Crystal	Symmetry	System	Theory	Remark	Result
Y in W at 850 K	-	-	ML-r2SCAN	-	free energy of solute segregation to grain boundaries -1.85 eV
film of Zr₃Si₂ on 6H-SiC (0001)	-	-	ML-r²SCAN with HSE06 band edges	this method failed a lab check	Schottky barrier Φn 0.75 eV
Pnma Cr3C(010) on P3121 S(10-10)	-	-	ML-r²SCAN+rVV10 with HSE06 band edges	this method failed a lab check	Schottky barrier Φn 1.44 eV
scheelite-type MoO₄Ra	-	N incorporated on the O sublattice (N_O), in the growth that favours it most	ML-r²SCAN with HSE06 band edges	further charges may be stable	formation energy (EF = Eg/2) 2.42 eV
film of Be₄B on AlN (0001̄)	-	-	ML-r²SCAN with HSE06 band edges	this method failed a lab check	Schottky barrier Φn 1.92 eV
LiAlC	F-43m	(110) surface	ML-r2SCAN	-	ionization energy 3.66 eV
film of TaMoN on SiGe (110)	-	-	ML-r2SCAN	-	interface energy 0.61 J/m2
aluminum containing dissolved mercury at 800 kelvin	-	-	ML-r2SCAN	-	free energy of solute segregation to grain boundaries -0.42 eV